Estimates from a network trained on simulations.

With ML-r²SCAN+rVV10, we obtain for the zircon-type HfSiO4 (100)/TiAl (101) interface (remark: this method failed a lab check) a reversible work per unit area to separate the interface into two free surfaces of 1.21 J m⁻².

Calculations on the TaN (10−11) (ε-TaN type)/Os (0001) interface with ML-r²SCAN+rVV10 (remark: this method failed a lab check) yield a reversible work per unit area to separate the interface into two free surfaces of 3.96 J m⁻².

Calculations on the FeB-type TiSi (110)/Li (110) interface with ML-r²SCAN+rVV10 (remark: this method failed a lab check) yield a reversible work per unit area to separate the interface into two free surfaces of 1.76 J m⁻².

Calculations on the TiO2-ended cubic perovskite-type SrTiO3 (001)/Li (110) interface with ML-r²SCAN+rVV10 (remark: this method failed a lab check) yield a reversible work per unit area to separate the interface into two free surfaces of 2.05 J m⁻².

With ML-r²SCAN+rVV10, we obtain for the B-type pentoxide-type Ta2O5 (111)/Re (0001) interface (remark: this method failed a lab check) a reversible work per unit area to separate the interface into two free surfaces of 1.50 J m⁻².

With ML-r²SCAN+rVV10, we obtain for Ag(111) on LiYF4(101) (scheelite structure) (remark: this method failed a lab check) a reversible work per unit area to separate the interface into two free surfaces of 0.38 J m⁻².

Calculations on the N-ended ε-Fe2N-type Ta2N (11−21)/TiAl (101) interface with ML-r²SCAN+rVV10 (remark: this method failed a lab check) yield a reversible work per unit area to separate the interface into two free surfaces of 3.39 J m⁻².

Calculations on the rock salt-type VN (001)/Sb (0001) interface with ML-r²SCAN+rVV10 (remark: this method failed a lab check) yield a reversible work per unit area to separate the interface into two free surfaces of 0.64 J m⁻².

With ML-r²SCAN+rVV10, we obtain for the anti-CdI2-type Nb2C (01−11)/Os (0001) interface (remark: this method failed a lab check) a reversible work per unit area to separate the interface into two free surfaces of 4.80 J m⁻².

With ML-r²SCAN+rVV10, we obtain for Sb(0001) on MgB2(10−11) (aluminium diboride structure) (remark: this method failed a lab check) a reversible work per unit area to separate the interface into two free surfaces of 0.99 J m⁻².

With ML-r²SCAN+rVV10, we obtain for the orthorhombic perovskite-type NaTaO3 (001)/RuAl (110) interface (remark: this method failed a lab check) a reversible work per unit area to separate the interface into two free surfaces of 1.26 J m⁻².

With ML-r²SCAN+rVV10, we obtain for Pb(001) on Ta-ended Ta2N(10−11) (ε-Fe2N structure) (remark: this method failed a lab check) a reversible work per unit area to separate the interface into two free surfaces of 2.65 J m⁻².

With ML-r²SCAN+rVV10, we obtain for the Zr-ended orthorhombic perovskite-type SrZrO3 (101)/Na (110) interface (remark: this method failed a lab check) a reversible work per unit area to separate the interface into two free surfaces of 0.74 J m⁻².

With ML-r²SCAN+rVV10, we obtain for the Zr-ended orthorhombic perovskite-type CaZrO3 (010)/Fe (110) interface (remark: this method failed a lab check) a reversible work per unit area to separate the interface into two free surfaces of 1.76 J m⁻².

With ML-r²SCAN+rVV10, we obtain for Fe(110) on MoSi2(001) (molybdenum disilicide structure) (remark: this method failed a lab check) a reversible work per unit area to separate the interface into two free surfaces of 4.28 J m⁻².

Calculations on Ni(001) on LiCl(001) (rock salt structure) with ML-r²SCAN+rVV10 (remark: this method failed a lab check) yield a reversible work per unit area to separate the interface into two free surfaces of 0.56 J m⁻².

Calculations on Ga(010) on WB(112) (α-MoB structure) with ML-r²SCAN+rVV10 (remark: this method failed a lab check) yield a reversible work per unit area to separate the interface into two free surfaces of 2.49 J m⁻².

Calculations on Pb(111) on Y2O3(110) (bixbyite structure) with ML-r²SCAN+rVV10 (remark: this method failed a lab check) yield a reversible work per unit area to separate the interface into two free surfaces of 0.67 J m⁻².

With ML-r²SCAN+rVV10, we obtain for Na(110) on IrSi(010) (MnP structure) (remark: this method failed a lab check) a reversible work per unit area to separate the interface into two free surfaces of 1.81 J m⁻².

With ML-r²SCAN+rVV10, we obtain for Sc(0001) on SiO2(100) (rutile structure) (remark: this method failed a lab check) a reversible work per unit area to separate the interface into two free surfaces of 1.67 J m⁻².

Calculations on the Si-ended A15-type Mo3Si (110)/NiAl (110) interface with ML-r²SCAN+rVV10 (remark: this method failed a lab check) yield a reversible work per unit area to separate the interface into two free surfaces of 3.15 J m⁻².

With ML-r²SCAN+rVV10, we obtain for the Ga2O3 (100) (β-gallia type)/Co (0001) interface (remark: this method failed a lab check) a reversible work per unit area to separate the interface into two free surfaces of 0.98 J m⁻².

Calculations on Pt(001) on SiO2(111) (α-cristobalite structure) with ML-r²SCAN+rVV10 (remark: this method failed a lab check) yield a reversible work per unit area to separate the interface into two free surfaces of 0.77 J m⁻².

With ML-r²SCAN+rVV10, we obtain for the Sn-ended 211 MAX-type Zr2SnC (0001)/Ca (111) interface (remark: this method failed a lab check) a reversible work per unit area to separate the interface into two free surfaces of 2.09 J m⁻².